Estimates for ideal, clean interfaces

ML-r2SCAN+rVV10 predicts that Pnma NiGe(101) on R3m GeTe(11-20) (remark: this method failed a lab check: work of separation) has a work of separation of 1.43 J/m².